Machine-learning estimates, not calculations

At the surrogate r2SCAN+rVV10 level, Ca₂ZnN₂ (001) on a SrMg₂Bi₂ (0001) substrate shows an interfacial work of separation of 0.9 J m-2. At the surrogate r2SCAN+rVV10 level, TlErS₂ (0001) on an In₆S₇ (101) substrate shows an interfacial work of separation of 0.3 J m-2. At the surrogate r2SCAN+rVV10 level, Cu (111) on a LaCd (110) substrate shows an interfacial work of separation of 2.47 J m-2. At the surrogate r2SCAN+rVV10 level, Fm-3m CoSi2(111) on I41/amd ScPO4(100) (remark: this method failed a lab check: work of separation) shows an interfacial work of separation of 0.57 J m-2. According to surrogate r2SCAN+rVV10, Pm-3n Nb3Au(100) on Pbcn CaNb2O6(010) (remark: this method failed a lab check: work of separation) has an interfacial work of separation of 2.24 J m-2. At the surrogate r2SCAN+rVV10 level, Ag (110) on a Dy₂O₂Te (101) substrate (remark: this method failed a lab check: work of separation) shows an interfacial work of separation of 0.86 J m-2. At the surrogate r2SCAN+rVV10 level, RuB₂ (001) on a PtGe (001) substrate shows an interfacial work of separation of 2.91 J m-2. According to surrogate r2SCAN+rVV10, V (111) on an Al (111) substrate has an interfacial work of separation of 3.88 J m-2. At the surrogate r2SCAN+rVV10 level, SrPd₅ (101̄0) on a cubic ZnS (110) substrate (remark: this method failed a lab check: work of separation) shows an interfacial work of separation of 1.67 J m-2. At the surrogate r2SCAN+rVV10 level, TaO₂ (100) on an InBi (001) substrate shows an interfacial work of separation of 0.68 J m-2. According to surrogate r2SCAN+rVV10, Nb₃Te (111) on a Si (111) substrate (remark: this method failed a lab check: work of separation) has an interfacial work of separation of 3.73 J m-2. According to surrogate r2SCAN+rVV10, Ge (100) on a Cu₂CdGeSe₄ (001) substrate has an interfacial work of separation of 0.73 J m-2. At the surrogate r2SCAN+rVV10 level, CoAl(110) on B-ended ScB2(11−21) (aluminium diboride structure) (remark: this method has passed no lab check, and failed one on pairs that react) shows an interfacial work of separation of 4.1 J m-2. At the surrogate r2SCAN+rVV10 level, Na (110) deposited on TaN-terminated Ta₂N (101̄1) (remark: this method has passed no lab check, and failed one on pairs that react) shows an interfacial work of separation of 1.17 J m-2. According to surrogate r2SCAN+rVV10, MgPd (100) on an InAs (100) substrate (remark: this method failed a lab check: work of separation) has an interfacial work of separation of 2.5 J m-2. According to surrogate r2SCAN+rVV10, Ti (101̄1) on a B₆P (101̄1) substrate (remark: this method failed a lab check: work of separation) has an interfacial work of separation of 5.05 J m-2.